Estimates for ideal, clean interfaces

We ran estimated r2SCAN+rVV10 on C2/m Ni3Sn4(001) on P63/mmc Dy(10-11) and found that its work of separation W_sep is 2.62 J m-2.
When Nb4O5(100) with a RhSi(110) overlayer is calculated with estimated r2SCAN+rVV10, the work of separation W_sep is 3.77 J m-2.
We ran estimated r2SCAN+rVV10 on Fm-3m K2O(110) on I-42d CuGaS2(110) and found that its work of separation W_sep is 1.36 J m-2.
When PdTe(0001) with a Tm(0001) overlayer is calculated with estimated r2SCAN+rVV10, the work of separation W_sep is 3.62 J m-2.
We ran estimated r2SCAN+rVV10 on HoHg(110) with a HfRu(100) overlayer and found that its work of separation W_sep is 3.42 J m-2.
We ran estimated r2SCAN+rVV10 on P4/mmm MnIr(112) on R-3m Sb(0001) and found that its work of separation W_sep is 2.14 J m-2.
When SrS(100) with a Cu3Sn(021) overlayer is calculated with estimated r2SCAN+rVV10 (remark: this method failed a lab check: work of separation), the work of separation W_sep is 0.88 J m-2.
When Be(10-10) with a Hf2Ge(101) overlayer is calculated with estimated r2SCAN+rVV10, the work of separation W_sep is 2.87 J m-2.